TmZn4Cd3Ir3 [I4/mmm] | ML-r2SCAN | cohesive energy 3.42 eV atom⁻¹
hexagonal potassium barium arsenide KBaAs [P63/mmc] | ML-r2SCAN shifted to the HSE06 gap with spin–orbit coupling | direct absorption edge (α = 1 μm⁻¹) 1.10 eV
ZrPd2Au2 [C2/m] | ML-r2SCAN | square root of the mean-square Fermi velocity 5.02 ×10⁵ m/s
hexagonal Y3(SeO3)4F [P63] | ML-r2SCAN with spin–orbit coupling | spin-orbit-induced spin splitting in the valence band 0.30 meV
In2CrF6 [P2/m] | ML-r2SCAN | cohesive energy 4.01 eV atom⁻¹
tetragonal CoNiZnAl intermetallic [P4mm] | ML-r2SCAN | fractional change in magnetic moment per fractional change in volume 3.67
La4Rh7Bi6 [Im-3m] | ML-r2SCAN | E_coh (SOC) 4.41 eV atom⁻¹
Y3Ge5–AlGaN2(000-1) interface | ML-r2SCAN with HSE06 band edges (remark: this method failed a lab check) | Schottky barrier Φp 2.38 eV
tetragonal zirconium tin selenide Zr3SnSe4 [P4/mmm] | ML-r2SCAN+rVV10 | Poisson coefficient 0.297
monoclinic MnGa4AsPt8N2 [Pm] | ML-r2SCAN | energy of the lowest non-ferromagnetic order relative to the ferromagnetic state -28 meV per magnetic atom
orthorhombic tantalum manganese boride TaMnB3 [Cmcm] | ML-r2SCAN | mass per unit volume 10.0 g/cm³
YIn3Te4Se2 [C2/c] | ML-HSE06 | estimated direct band gap 1.72 eV
tetragonal zirconium palladium antimonide ZrPd5Sb [P4/mmm] | ML-r2SCAN | average interband dielectric loss factor ε″ over the 800–2500 nm band 31.2
VCrRh [Fm-3m] | ML-r2SCAN | interband part of Im ε(ω) at a photon energy of 1.25 eV 41.4
V10GaMo12 [C2/m] | ML-r2SCAN | spin polarization ratio at the Fermi energy (absolute value) 1.7 %
tetragonal Y5PdZn4 intermetallic [P4/mmm] | ML-r2SCAN | largest intraband plasma frequency 4.05 eV